Surrogate-model predictions

ML-HSE predicts that Ru interstitial migration in GaP (No. 216) (zinc-blende, neutral charge state) has a migration barrier of 0.97 eV.
surrogate HSE gives Nb on Al's site next to Ta on Al's site in α-Al2O3 (R-3c) an E_bind (Fermi level at the conduction band minimum, isolated defects minus complex) of 0.91 eV.
ML-HSE predicts that the complex formed by a Si vacancy and P replacing Si in 4H-SiC (No. 186) has an E_bind ((P(Si)–V(Si))⁰ formed from P(Si)⁺ + V(Si)⁻, isolated defects minus complex) of 0.66 eV.
estimated HSE predicts that the complex formed by a Ge interstitial and Sc replacing Ge in zinc-blende Si₀.₅Ge₀.₅ (alloy with ordered site occupancy) has an E_bind (Fermi level at the conduction band minimum, isolated defects minus complex) of 0.53 eV.
estimated HSE gives N on C's site next to interstitial Cl in C (Fd-3m) (remark: shallow levels aren't counted) a (0/-) defect level above the top of the valence band of 5.1 eV.
estimated HSE gives the complex formed by Ca replacing Hf and Ca replacing Hf in baddeleyite-type HfO₂ an E_bind ((Ca(Hf)–Ca(Hf))²⁻ formed from Ca(Hf)²⁻ + Ca(Hf)⁰, isolated defects minus complex) of 0.86 eV.
ML-HSE predicts that the complex formed by an Al interstitial and I replacing N in wurtzite AlN has an E_bind (neutral defects, isolated defects minus complex) of 1.11 eV.
ML-estimated HSE gives the complex formed by the Be interstitial and Ni replacing B in zinc-blende BAs an E_bind ((Ni(B)–Beᵢ)⁻ formed from Ni(B)⁻ + Beᵢ⁰, isolated defects minus complex) of 0.32 eV.
ML-predicted HSE gives Re on Zn's site next to S on O's site in wurtzite ZnO (P63mc) an E_bind ((Re(Zn)–S(O))²⁺ formed from Re(Zn)²⁺ + S(O)⁰, isolated defects minus complex) of 0.01 eV.
surrogate HSE predicts that the complex formed by Zn replacing La and Hf replacing La in hexagonal La₂O₃ has an E_bind (Fermi level at the conduction band minimum, isolated defects minus complex) of 0.29 eV.
estimated HSE predicts that the complex formed by the Cl interstitial and Sc replacing Si in ZrSiO₄ (No. 141) has an E_bind ((Sc(Si)–Clᵢ)⁰ formed from Sc(Si)⁻ + Clᵢ⁺, isolated defects minus complex) of 0.99 eV.
estimated HSE gives the complex formed by the F interstitial and Na replacing Si in low quartz (SiO₂) an E_bind (Fermi level at the conduction band minimum, isolated defects minus complex) of -1.2 eV.
ML-predicted r²SCAN predicts that N interstitial migration in MgO (No. 225) (rock-salt, 3+ charge state) has a migration barrier of 1.37 eV.
estimated HSE predicts that the complex formed by K replacing Hf and C replacing Zr in ordered Hf₀.₅Zr₀.₅O₂ (No. 7) (alloy with ordered site occupancy) has an E_bind ((C(Zr)–K(Hf))⁻ formed from C(Zr)⁰ + K(Hf)⁻, isolated defects minus complex) of 2.13 eV.
ML-estimated HSE gives the complex formed by P replacing N and Br replacing N in wurtzite GaN (remark: shallow levels aren't counted) a (2+/0) defect level above the top of the valence band of 2.87 eV.
estimated HSE predicts that Mg on Zr's site next to a vacancy of Zr in monoclinic ZrO2 (P21/c) has an E_bind ((Mg(Zr)–V(Zr))⁰ formed from Mg(Zr)⁰ + V(Zr)⁰, isolated defects minus complex) of 1.14 eV.
ML-HSE gives Cl on O's site next to In on Y's site in cubic Y2O3 (Ia-3) (remark: shallow levels aren't counted) a (-/2-) defect level above the top of the valence band of 5.58 eV.
surrogate HSE predicts that Ru migration by the interstitial mechanism in ZnSe (F-43m) (zinc-blende, charge +3) has a migration barrier of 1.09 eV.
surrogate HSE gives La on Ga's site next to a vacancy of Sb in zinc-blende GaSb (F-43m) an E_bind ((La(Ga)–V(Sb))⁻ formed from La(Ga)⁰ + V(Sb)⁻, isolated defects minus complex) of 1 eV.
surrogate HSE predicts that the complex formed by Y replacing Si and Ga replacing Si in beta-Si₃N₄ (No. 176) (remark: shallow levels aren't counted) has a (0/-) defect level above the top of the valence band of 0.84 eV.
ML-estimated HSE predicts that interstitial Fe next to interstitial Si in diamond cubic Si (Fd-3m) (remark: shallow levels aren't counted) has a (2+/+) defect level above the top of the valence band of 0.15 eV.
ML-predicted HSE predicts that the complex formed by Si replacing As and Nb replacing Ga in zinc-blende GaAs (remark: shallow levels aren't counted) has a (+/0) defect level above the top of the valence band of 0.8 eV.
ML-estimated HSE predicts that As on In's site next to K on In's site in zinc-blende InP (F-43m) (remark: shallow levels aren't counted) has a (+/0) defect level below the bottom of the conduction band of 1.15 eV.
estimated HSE gives the complex formed by Sn replacing Ti and Ge replacing Ti in rutile TiO₂ an E_bind (neutral defects, isolated defects minus complex) of -0.09 eV.